# Surrogate-model predictions for known or invented materials (not simulated directly)

compound	theory	interface energy [J/m²]
Ca5Ge3 on Ge(110)	ML-DFT-r2SCAN	0.29